Learned estimates of DFT results for known or invented materials (not first-principles results)

Compound & Symmetry & System & Theory & Remark & Result \\
\hline
amorphous MoTiCo (atomic ratio Mo:Ti:Co = 70:23:7) & - & - & ML-DFT-r2SCAN & a learned potential made the glass; the modulus is about 15% above a fully relaxed glass's & modulus of elasticity in tension 138 GPa \\
hexagonal TaB₂(0001)/rhombohedral GeSb₂Te₄(0001) stack & - & - & ML-r2SCAN+rVV10 & this method failed a lab check & work of separation 2.07 J/m^2 \\
C10H12TaN3Te & P-1 & - & ML-r2SCAN+rVV10 & - & m_h 4.4 m_0 \\
trirutile MgSb₂O₆(101)/cubic CaO(100) stack & - & - & ML-r2SCAN+rVV10 & this method failed a lab check & work of separation 1.06 J/m^2 \\
Ho₂Ir₂Zn & Immm, No. 71 & - & ML-DFT-r2SCAN & - & G 43.5 GPa \\
TiCo2 on diamond(110) & - & - & ML-r2SCAN with HSE06 band edges & this method failed a lab check & electron Schottky barrier 4.21 eV \\
TiSn40Zn7 & P-42m & (201) surface & ML-RPBE & - & RPBE adsorption energy of C 3.50 eV \\
TeSe2 & R-3m & Ge on Se's site, in the growth that favours it most & ML-r2SCAN+rVV10 with HSE06 band edges & further charges may be stable & defect formation enthalpy with the Fermi energy at midgap 1.14 eV \\
Mg₆O₈Zr & Fm3̄m, No. 225 & Ni on the Mg site & ML-DFT-HSE06 & further charges may be stable & acceptor level (-/0) above E_v 4.91 eV \\
CaHgP₄Sn₂ & I4̄, No. 82 & (114) slab & ML-DFT-r2SCAN & - & surface formation energy 0.56 J/m^2 \\
CO₁₁Pb₃SbTi₄ & P2₁/m, No. 11 & - & ML-r2SCAN+U & - & G 30.2 GPa \\
amorphous Sn–Si–Al–O (27.4 at.% Sn, 3.4 at.% Si, 3 at.% Al and 66.2 at.% O) & - & - & ML-DFT-r2SCAN & a learned potential made the glass & ε(0) 13.3 \\